# Estimates from a network trained on simulations for possibly hypothetical materials (not simulated directly)

Task: estimate the ML-r²SCAN result for (V,Mg)Ox-inserted amorphous SiO2/HfO2 (inserted cations: 75% V, 25% Mg) (remark: a learned potential made the glass; this method failed a lab check; the HfO2 is largely crystalline).
Answer: Vth change -0.198 V

Q: What does ML-r²SCAN give for amorphous SiO2/HfO2 with an oxide layer of 50% C and 50% Dy (remark: a learned potential made the glass; this method failed a lab check; the HfO2 is largely crystalline)?
A: The Vth change is -0.403 V.

Q: What does ML-r²SCAN give for (Ti,Ca)Ox-inserted amorphous SiO2/HfO2 (inserted cations: 75% Ti, 25% Ca) (remark: a learned potential made the glass; this method failed a lab check; the HfO2 is largely crystalline)?
A: The Vth change is -0.266 V.

Q: What does ML-r²SCAN give for (Gd,Sn)Ox-inserted amorphous SiO2/HfO2 (inserted cations: 50% Gd, 50% Sn) (remark: a learned potential made the glass; this method failed a lab check; the HfO2 is largely crystalline)?
A: The Vth change is -0.231 V.

Q: What does ML-r²SCAN give for (Ta,Pr)Ox-inserted amorphous SiO2/HfO2 (inserted cations: 50% Ta, 50% Pr) (remark: a learned potential made the glass; this method failed a lab check; the HfO2 is largely crystalline)?
A: The Vth change is -0.326 V.

Task: estimate the ML-r²SCAN result for an amorphous SiO2/HfO2 gate stack with 3.6×10¹⁴ cations/cm² in its PaO_x dipole layer (remark: a learned potential made the glass; this method failed a lab check; the HfO2 is largely crystalline).
Answer: Vth change -0.213 V

Task: estimate the ML-r²SCAN result for (La,Na)Ox-inserted amorphous SiO2/HfO2 (inserted cations: 50% La, 50% Na) (remark: a learned potential made the glass; this method failed a lab check; the HfO2 is largely crystalline).
Answer: Vth change -1.200 V

Task: estimate the ML-r²SCAN result for (La,Pa)Ox-inserted amorphous SiO2/HfO2 (inserted cations: 50% La, 50% Pa) (remark: a learned potential made the glass; this method failed a lab check; the HfO2 is largely crystalline).
Answer: Vth change -0.347 V

Task: estimate the ML-r²SCAN result for (In,Dy)Ox-inserted amorphous SiO2/HfO2 (inserted cations: 75% In, 25% Dy) (remark: a learned potential made the glass; this method failed a lab check; the HfO2 is largely crystalline).
Answer: Vth change -0.197 V

Task: estimate the ML-r²SCAN result for (Ca,V)Ox-inserted amorphous SiO2/HfO2 (inserted cations: 50% Ca, 50% V) (remark: a learned potential made the glass; this method failed a lab check; the HfO2 is largely crystalline).
Answer: Vth change -0.462 V

Q: What does ML-r²SCAN give for (Cs,Nb)Ox-inserted amorphous SiO2/HfO2 (inserted cations: 75% Cs, 25% Nb) (remark: a learned potential made the glass; this method failed a lab check; the HfO2 is largely crystalline)?
A: The Vth change is -1.732 V.

Q: What does ML-r²SCAN give for (V,C)Ox-inserted amorphous SiO2/HfO2 (inserted cations: 75% V, 25% C) (remark: a learned potential made the glass; this method failed a lab check; the HfO2 is largely crystalline)?
A: The Vth change is -0.279 V.

Q: What does ML-r²SCAN give for (Ho,Dy)Ox-inserted amorphous SiO2/HfO2 (inserted cations: 75% Ho, 25% Dy) (remark: a learned potential made the glass; this method failed a lab check; the HfO2 is largely crystalline)?
A: The Vth change is -0.352 V.

Task: estimate the ML-r²SCAN result for (La,Ti)Ox-inserted amorphous SiO2/HfO2 (inserted cations: 50% La, 50% Ti) (remark: a learned potential made the glass; this method failed a lab check; the HfO2 is largely crystalline).
Answer: Vth change -0.355 V

Task: estimate the ML-r²SCAN result for (Ga,Ge)Ox-inserted amorphous SiO2/HfO2 (inserted cations: 50% Ga, 50% Ge) (remark: a learned potential made the glass; this method failed a lab check; the HfO2 is largely crystalline).
Answer: Vth change 0.069 V

Task: estimate the ML-r²SCAN result for (Y,Ag)Ox-inserted amorphous SiO2/HfO2 (inserted cations: 75% Y, 25% Ag) (remark: a learned potential made the glass; this method failed a lab check; the HfO2 is largely crystalline).
Answer: Vth change -0.705 V

Task: estimate the ML-r²SCAN result for amorphous SiO2/HfO2 with an oxide layer of 75% Ce and 25% Ra (remark: a learned potential made the glass; this method failed a lab check; the HfO2 is largely crystalline).
Answer: Vth change -0.630 V

Task: estimate the ML-r²SCAN result for amorphous SiO2/HfO2 with an oxide layer of 50% Al and 50% Zr (remark: a learned potential made the glass; this method failed a lab check; the HfO2 is largely crystalline).
Answer: Vth change 0.038 V

Q: What does ML-r²SCAN give for (Ag,Sc)Ox-inserted amorphous SiO2/HfO2 (inserted cations: 75% Ag, 25% Sc) (remark: a learned potential made the glass; this method failed a lab check; the HfO2 is largely crystalline)?
A: The Vth change is -0.853 V.

Q: What does ML-r²SCAN give for (Gd,C)Ox-inserted amorphous SiO2/HfO2 (inserted cations: 75% Gd, 25% C) (remark: a learned potential made the glass; this method failed a lab check; the HfO2 is largely crystalline)?
A: The Vth change is -0.446 V.

Q: What does ML-r²SCAN give for (Lu,Ag)Ox-inserted amorphous SiO2/HfO2 (inserted cations: 75% Lu, 25% Ag) (remark: a learned potential made the glass; this method failed a lab check; the HfO2 is largely crystalline)?
A: The Vth change is -0.592 V.

Q: What does ML-r²SCAN give for amorphous SiO2/HfO2 with an oxide layer of 50% W and 50% Nb, at 10.9×10¹⁴ cations/cm² (remark: a learned potential made the glass; this method failed a lab check; the HfO2 is largely crystalline)?
A: The Vth change is -0.211 V.

Q: What does ML-r²SCAN give for (B,Pb)Ox-inserted amorphous SiO2/HfO2 (inserted cations: 75% B, 25% Pb) (remark: a learned potential made the glass; this method failed a lab check; the HfO2 is largely crystalline)?
A: The Vth change is -0.513 V.

Q: What does ML-r²SCAN give for (Y,Ta)Ox-inserted amorphous SiO2/HfO2 (inserted cations: 75% Y, 25% Ta) (remark: a learned potential made the glass; this method failed a lab check; the HfO2 is largely crystalline)?
A: The Vth change is -0.284 V.